Rough figures, taken from calculations and perturbed at random

approximate DFT-HSE06 run on theta-Al2O3, pair made of magnesium incorporated on the aluminum sublattice and an interstitial hydrogen atom (Mg_{Al}–H_{i}) finished: E_c − ε(+1/0) = 6.79 eV
approximate DFT-HSE06 run on wurtzite AlN (P63mc), B on Al's site next to Si on Al's site finished: E_c − ε(+2/+1) = 5.1 eV
approximate DFT-HSE06 run on monoclinic ZrO2 (P21/c), Ca on Zr's site next to Ge on Zr's site (remark: the host may rearrange around Ca_Zr–Ge_Zr(0)) finished: E_c − ε(0/−2) = 3.62 eV
approximate DFT-HSE06 run on ferroelectric orthorhombic HfO2, pair made of scandium incorporated on the hafnium sublattice and tantalum incorporated on the hafnium sublattice (Sc_{Hf}–Ta_{Hf}) finished: E_c − ε(0/−1) = 0.63 eV